Output of a DFT surrogate (not calculations)

Tb2In2Ga3 (Cmcm), (100) surface; ML-r²SCAN; workfunction: 4.05 eV
DyRh2Ge2(103) (I4/mmm); ML-r²SCAN; workfunction: 4.34 eV